Neural-network predictions for known or invented materials:

| compound | space group | functional | result |
|---|---|---|---|
| Sr2VSbO6 | Cmc21 | ML-PBEsol+U | electronic permittivity 3.76 |
| Mg₁₆SbS₁₅ | Fmm2 | ML-r2SCAN+rVV10 and HSE06 | electronic permittivity 4.31 |
| UVO3(AsO4)(SeO4) | P-1 | ML-r2SCAN | electronic permittivity by r2SCAN 3.54 |
| LiBeAgGeSe₄ | I4/mmm | ML-r2SCANh | electronic permittivity 6.40 |
| Lu₂SCl₄ | P2₁/m | ML-r2SCAN | electronic permittivity by r2SCAN 3.55 |
| Ba3Y2O5F2 | I4/mmm | ML-HSE06 | electronic permittivity 3.25 |
| CsKGd₂Mg₂S₆ | R3 | ML-r2SCAN | electronic permittivity by r2SCAN 4.35 |
| CdSc4Hf(AsO4)6 | C2 | ML-HSE06 | electronic permittivity 3.37 |
| KSi₃As₂P | Pbam | ML-r2SCAN | electronic permittivity 7.09 |
| KTaN2 | Cm | ML-HSE06 | electronic permittivity 5.19 |
| CaAt2 | P-3m1 | ML-HSE06 | electronic permittivity 4.11 |
| NiZr(SO₄)₃ | R3c | ML-HSE06 | electronic permittivity 2.62 |
| Mg₂AgNiF₈ | P1 | ML-HSE06 | electronic permittivity 2.51 |
| RuGeAs₃O₁₁ | R3̄c | ML-HSE06 | electronic permittivity 3.30 |
| BaPbCl₂F₂ | P4mm | ML-r2SCAN | electronic permittivity by r2SCAN 3.52 |
| TbScO3 | Pnma | ML-r2SCAN | electronic permittivity 4.37 |
| InAlMoF₆ | Cm | ML-r2SCAN and r2SCAN+rVV10 | electronic permittivity 2.94 |
| CrAs₂O₆ | C2/c | ML-HSE06 | electronic permittivity 3.39 |
| WCl2 | Cmce | ML-HSE06 | electronic permittivity 4.09 |
| ZnInAsS | Pmm2 | ML-r2SCAN | electronic permittivity by r2SCAN 8.5 |
| Ba3TiSe5 | I4/mcm | ML-r2SCAN and r2SCAN+rVV10 | electronic permittivity 6.37 |
| CrMgF₅ | P2₁2₁2₁ | ML-r2SCAN+U and HSE06 | electronic permittivity 2.18 |
| Sr3Ca3Te2Mo4O22 | Pnma | ML-r2SCAN+U | electronic permittivity 3.63 |
| Ba2ScTaO6 | P21/c | ML-r2SCAN | electronic permittivity 4.54 |
| Sn₂Po₃₁Mo₁₆S₂ | C2 | ML-r2SCAN | electronic permittivity by r2SCAN 18.4 |
| LiIn₂GeRhS₃ | P1 | ML-r2SCAN | electronic permittivity by r2SCAN 11.8 |
| MoW₉Se₂S₁₈ | Pc | ML-r2SCAN | electronic permittivity by r2SCAN 10.8 |
| K2AlP | Cmcm | ML-r2SCAN and r2SCAN+rVV10 | electronic permittivity 7.09 |
| SbP₃Au₄Se₁₂S₄ | Pna2₁ | ML-r2SCAN and r2SCAN+rVV10 | electronic permittivity 7.29 |
| TiThO₄ | Pmn2₁ | ML-r2SCAN | electronic permittivity by r2SCAN 5.33 |
| Ge12H24ClNaO6 | R-3 | ML-r2SCAN and r2SCAN+rVV10 | electronic permittivity 3.22 |
| Cs₂NaCe₂AgF₁₂ | R3m | ML-r2SCAN | electronic permittivity 2.59 |